Q: What does ML-r2SCAN give for hexagonal Ba5Nb2O9Cl2 (space group P6_3/mmc)?
A: The incompressibility is 55 GPa.

Task: estimate the ML-r2SCAN+U result for tetragonal La2MoO5 (space group P4/m).
Answer: incompressibility 131 GPa

Task: estimate the ML-r2SCAN result for ZnZr3Al2 (space group Cmmm).
Answer: incompressibility 109 GPa

Q: What does ML-r2SCAN give for trigonal CaGeSeCl (space group P-3m1)?
A: The incompressibility is 21.2 GPa.